Estimates, from a fitted model

For each compound: ML-estimated Debye temperature [K]; ML-estimated bulk modulus [GPa]; ML-estimated melting temperature [kelvins]
Ta2V3.29Si0.71 = 383 199 2244
CeFeSi3 = 427 113 1581
Y0.6Gd0.4Ag2.4Zn13.56Si6.04 = 332 86 1040
La0.4Dy0.6Cu0.97Sb2 = 218 74 1438
Hf0.5Tb4.5Ge3As = 288 85 2152
BiDy0.264Fe2.376Te2 = 187 46.3 1131
Co3Hf2Pt7Si2 = 284 238 1737
HoOs2 = 270 225 2667
As2Zr5 = 287 121 2090
Zr0.3Nb0.7Mo = 333 206 2354
Fe4InTb = 328 111 1536
DyY13 = 230 41.0 1625
Mo0.33Re0.67 = 366 339 2722
Nb0.3Ta0.7Fe1.23Te3 = 185 36.1 1244
ZnTb5Sn3 (P63/mcm) = 251 68 1833
O6SrTa4 = 418 215 2389
Cr2P2Sr = 345 71 1691
Nb2Fe18Mo18C5 = 455 263 1738
HgIO4Zn = 201 44.3 909
B4Ni5Pr2 = 410 152 1603
La5In3Ag = 171 46.6 1229
As2Mg2NiO2Sr2 = 291 64 1595
Ir2Si2Zr (I4/mmm) = 343 219 2327
Sb0.9As0.1 = 204 41.2 784
ErPd5Si2 = 287 159 1612
ZrAs1.264V0.316Se0.39 = 325 104 1885
Ir2P2Y = 294 190 1969
BaBiSc = 188 36.5 1714
BiCa3Pd2Sm = 204 51 1227
Al1.18Cu0.82 = 446 107 1087
NaAl0.94Ga0.06Si = 373 41.1 1026
Ir0.58Cr0.36O1.5Se0.5 = 335 153 1586